# ML estimates for possibly hypothetical materials (not simulated directly)

When amorphous Si59Hf41 oxide is calculated with ML-r²SCAN+rVV10 (remark: a learned potential made the glass), the Young's modulus is 81 GPa.
We ran ML-r²SCAN+rVV10 on amorphous Al75La18Ti7 oxide (remark: a learned potential made the glass) and found that its Young's modulus is 125 GPa.
When Cu-Mo-P-B amorphous alloy (17 at.% Mo, 12 at.% P and 7 at.% B, balance Cu) is calculated with ML-r2SCAN (remark: a learned potential made the glass; the modulus is about 15% above a fully relaxed glass's), the Young's modulus is 110 GPa.
We ran ML-r²SCAN+rVV10 on amorphous Si53Y24B15Al8 oxynitride with 25% N (remark: a learned potential made the glass) and found that its Young's modulus is 103 GPa.
When amorphous silicon aluminum yttrium oxide (Al/(Si+Al+Y) = 0.29, Y/(Si+Al+Y) = 0.24) is calculated with ML-r²SCAN+rVV10 (remark: a learned potential made the glass), the Young's modulus is 93 GPa.
When amorphous W51Na39Si10 oxide is calculated with ML-r²SCAN+rVV10 (remark: a learned potential made the glass), the Young's modulus is 35.0 GPa.
We ran ML-r²SCAN+rVV10 on amorphous Zr64Al36 oxide (remark: a learned potential made the glass) and found that its Young's modulus is 145 GPa.
We ran ML-r²SCAN+rVV10 on amorphous lanthanum lead oxide (La0.92Pb0.08O1.46) (remark: a learned potential made the glass) and found that its Young's modulus is 71 GPa.
We ran ML-r²SCAN+rVV10 on a-S-As-Te (37 at.% As and 9 at.% Te, balance S) (remark: a learned potential made the glass) and found that its Young's modulus is 15.1 GPa.
We ran ML-r²SCAN+rVV10 on amorphous Fe64Ir36 oxide (remark: a learned potential made the glass) and found that its Young's modulus is 93 GPa.
When amorphous zirconium calcium tantalum oxide (Ca/(Zr+Ca+Ta) = 0.37, Ta/(Zr+Ca+Ta) = 0.08) is calculated with ML-r²SCAN+rVV10 (remark: a learned potential made the glass), the Young's modulus is 107 GPa.
We ran ML-r²SCAN+rVV10 on amorphous B64Na24Hf9Se3 oxynitride with 21% N (remark: a learned potential made the glass) and found that its Young's modulus is 52.1 GPa.
When amorphous titanium germanium niobium oxide (Ge/(Ti+Ge+Nb) = 0.3, Nb/(Ti+Ge+Nb) = 0.11) is calculated with ML-r²SCAN+rVV10 (remark: a learned potential made the glass), the Young's modulus is 90 GPa.
We ran ML-r²SCAN+rVV10 on amorphous Ta60Al27La13 oxide (remark: a learned potential made the glass) and found that its Young's modulus is 95 GPa.
When a-Te-Hf-Sb-Se (30 at.% Hf, 15 at.% Sb and 8 at.% Se, balance Te) is calculated with ML-r²SCAN+rVV10 (remark: a learned potential made the glass), the Young's modulus is 36.0 GPa.
We ran ML-r²SCAN+rVV10 on amorphous zirconium zinc indium oxide (Zn/(Zr+Zn+In) = 0.28, In/(Zr+Zn+In) = 0.26) (remark: a learned potential made the glass) and found that its Young's modulus is 117 GPa.